Estimated by a model fitted to DFT

surrogate r2SCAN gives Mn(i) in the +3 charge state in Hf0.5Zr0.5O2 in hafnia's polar orthorhombic form, with Hf and Zr in alternate (001) planes an activation energy for migration of 2.13 eV.

ML-estimated HSE06 predicts that the K_i-Li_i complex in MgO [Fm-3m] has a defect-pair binding energy for K_i(+1) + Li_i(+1) → K_i–Li_i(+2) of -0.31 eV.

ML-r2SCAN predicts that Ag on the C site paired with a C vacancy in charge state -1 in C [Fd-3m] (diamond-cubic) has a migration barrier of 9.52 eV.

ML-estimated HSE06 predicts that fluorine replacing an oxygen atom paired with substitutional phosphorus on the hafnium sublattice in polar orthorhombic HfO2 has a binding energy (positive if they attract) (Fermi level at the host's own trapped hole's level) of 0.37 eV.

ML-predicted HSE06 gives a nearest-neighbor pair of Te on the C site and P replacing a C atom in 4H-SiC a E_B (neutral) of -0.13 eV.

ML-estimated HSE06 gives a vanadium dopant on a silicon site paired with carbon at an interstitial site in zincblende Si0.5Ge0.5 (long-range-ordered alloy) (remark: shallow levels aren't counted) a (−/0) charge transition level above the VBM of 0.53 eV.

ML-estimated HSE06 gives a complex of carbon substituting for sulfur and sodium replacing a tungsten atom in 2H-WS2 [P63/mmc] (remark: shallow levels aren't counted) a thermodynamic charge transition level (-1/-2) from the valence band of 0.99 eV.

ML-estimated HSE06 gives one Cu atom in an interstitial position and interstitial Cu side by side in alpha-quartz SiO2 a binding energy, neutral complex from neutral partners of 3.8 eV.

ML-HSE06 gives Be on In's site next to Ti on In's site in bixbyite In2O3 a charge-neutral pair binding energy of 1.94 eV.

surrogate DFT-HSE06 gives C on Si's site next to interstitial vanadium (V, which isn't a vacancy) in diamond cubic Si [Fd-3m] (remark: shallow levels aren't counted) a (2+/+) charge transition level above the VBM of 0.32 eV.

estimated HSE06 gives the W-on-Hf substitution in the first coordination shell of the Fe-on-Hf substitution in zircon-type HfSiO4 a binding energy for all-neutral constituents of 2.58 eV.

estimated HSE06 gives the nearest-neighbour configuration of a single As atom replacing N and the Ga-on-N substitution in wurtzite AlN (remark: shallow levels aren't counted) a thermodynamic charge transition level (+3/+2) from the valence band of 0.95 eV.